All results below come from a machine-learned surrogate that estimates what the named method would give; none is a calculation or measurement. Some random noise has been added.

For the vanadium interstitial next to a Cd-for-Si substitution in 4H-SiC (P63mc), ML-predicted HSE06 gives the pair binding energy (positive if bound) for neutral pair from neutral constituents as 3.6 eV.
As for As on N's site next to In on Al's site in wurtzite AlN (P63mc), the pairing energy (positive means attraction) for neutral pair from neutral constituents with ML-predicted HSE06 comes out at about 0.8 eV.
The ML-predicted HSE06 functional places the binding energy (positive if they attract) (between neutral defects) for V_Si–W_Zr in zircon (ZrSiO4) at 3.9 eV.
In the case of the complex formed by interstitial Au and interstitial Ni in wurtzite zinc oxide (P6_3mc, No. 186), the binding energy Eb for neutral defects (positive means attraction) from ML-predicted HSE06 is about 1.9 eV.
What does ML-predicted HSE06 give for the binding energy (positive if they attract) (between neutral defects) of a Ca-on-Si substitution complexed with vanadium in an interstitial position in 3C-SiC? about 3.2 eV.
Checked the ML-predicted HSE06 binding energy (positive if they attract) (between neutral defects) for Pt_{Zr}–Auᵢ in baddeleyite (ZrO₂) and got 1.7 eV.
Q: What is the ML-predicted HSE06 binding energy (positive if they attract) (between neutral defects) for interstitial nickel paired with interstitial copper (Niᵢ–Cuᵢ) in monoclinic zirconium dioxide? A: 0.11 eV.
In this work, the pair binding energy for neutral defects (positive if bound) for substitutional vanadium on the La site adjacent to the Ag interstitial in rhombohedral lanthanum aluminate (R-3c) at the ML-predicted HSE06 level is 3.71 eV.
We consider As on O's site next to Hf on In's site in InGaZnO4 (P2/m, an ordered alloy), for which the ML-predicted HSE06 E_b (energy released on pairing) for neutral pair from neutral constituents is about 1.1 eV.
Result for a Mn(Si)-C(Zr) pair in zircon (ZrSiO4), ML-predicted HSE06 level, binding energy for neutral defects (energy released on pairing): 1.5 eV.
With exchange and correlation described by ML-predicted HSE06, the association energy for neutral defects (isolated defects minus complex) for a bromine–germanium defect pair (Br_{N}–Ge_{Si}) in β-silicon nitride (P63/m) is 1.4 eV.
For reference, the ML-predicted HSE06 pair binding energy (> 0 is attractive) for neutral defects for Se on O's site next to interstitial Na in InGaZnO4 (P2/m, an ordered alloy) is about -0.4 eV.
